Machine-learning estimates for real and hypothetical materials (not simulated directly).

ML-r²SCAN+rVV10 run on Bi2AlLiCs2 (space group Ibam) finished: predicted band gap = 1.04 eV
ML-GGA-PBEsol run on Al4IrPdNa2 (space group P4/mmm) finished: predicted band gap = 0.00 eV
ML-r²SCAN run on LiCuSi2Fe12 (space group P-1) finished: predicted band gap = 0.00 eV
ML-r²SCAN run on PdCa3N (space group Pm-3m) finished: predicted band gap = 0.00 eV
ML-r²SCAN run on Cu21Co3La8P2 (space group P-1) finished: predicted band gap = 0.00 eV
ML-r²SCAN run on ReTi2Si (space group Ama2) finished: predicted band gap = 0.00 eV
ML-r²SCAN run on CaSr2Si6 (space group P6/mmm) finished: predicted band gap = 0.00 eV
ML-r²SCAN run on Sc2FeAlC (space group P4/mmm) finished: predicted band gap = 0.00 eV